Calculated results with some random noise added

According to approximate HSE06, the C_Si substitutional defect directly beside the Ga-on-Si substitution in 4H-SiC has a charge-neutral pair binding energy of -0.01 eV. According to approximate HSE06, a La_Al substitution beside Cl in place of one O atom in α-Al2O3 (remark: Cl_O–La_Al(-1) has rearranged away from the named sites; the host may rearrange around Cl_O–La_Al(-1); the host may rearrange around Cl_O(-1)) has a pair binding energy (Cl_O(-1) + La_Al(0) → Cl_O–La_Al(-1)) of 0.91 eV. At the approximate HSE06 level, one N atom in place of a host O atom paired with substitutional Sr on the Hf site at nearest-neighbour distance in polar orthorhombic HfO2 shows a ε(-2/-3) measured down from the conduction band edge of 3.49 eV. According to approximate HSE06, the C_N-Sc_Ga complex in wurtzite GaN has a fixed-charge binding energy for C_N(0) + Sc_Ga(0) → C_N–Sc_Ga(0) of 0.36 eV. At the approximate HSE06 level, Zr on Al's site next to Zr on Al's site in wurtzite AlN shows a neutral binding energy of 1.17 eV. At the approximate HSE06 level, S on O's site next to interstitial O in β-Ga2O3 shows a (0/-2) level measured from the valence band maximum of 4.14 eV. At the approximate HSE06 level, Ga on Hf's site next to W on Hf's site in Hf0.5Zr0.5O2 in hafnia's polar orthorhombic form, with Hf and Zr in alternate (001) planes (remark: the host may rearrange around Ga_Hf(+1); a level of Ga_Hf–W_Hf may be missing) shows a binding energy (positive if they attract) (Fermi level at the host's own trapped hole's level) of 0.55 eV. According to approximate HSE06, a nearest-neighbor pair of F on the O site and C at a Si site in α-quartz SiO2 has a transition level above valence band (0/-1) of 5.72 eV. At the approximate HSE06 level, interstitial fluorine beside aluminum replacing a zirconium atom in monoclinic ZrO2 (P21/c) (remark: Al_Zr–F_i can rearrange into a lower defect; F_i can rearrange into a lower defect) shows an energy gain upon Al_Zr(-1) + F_i(-1) → Al_Zr–F_i(-2) of 0.29 eV. According to approximate HSE06, a vacant gallium site beside carbon at an arsenic site in zinc-blende GaAs (remark: C_As–v_Ga(0) can rearrange into a lower defect; the host may rearrange around C_As–v_Ga(0); C_As–v_Ga can rearrange into a lower defect) has a 0/-1 level, VBM-referenced of 0.6 eV. According to approximate HSE06, a complex of a Sn_Ge substitution and interstitial F in germanium has a binding energy (positive if they attract) (between neutral defects) of -0.02 eV.